ML estimates (not simulated directly)

Ba2Hf7O16 [R-3], temp. 300 K by ML-DFT-r2SCAN -> κph 5 W m-1 K-1